bilayer TaFeTe4 | ML-r2SCAN+rVV10 (remark: this method failed a lab check) | work of separation: 0.360 J/m²
phenakite-type LiGaSiO<sub>4</sub>, temperature: 300 | ML-DFT (r2SCAN) | mean lattice thermal conductivity with one isotope of each element at 300 K by the Boltzmann equation in r2SCAN: 9.9 W/(m K)